Machine-learning estimates, not calculations

HfO2 in Pca21, interstitial Co beside a vacancy on the Hf site by surrogate HSE06 => binding energy for E_F pinned at the conduction band's bottom 0.51 eV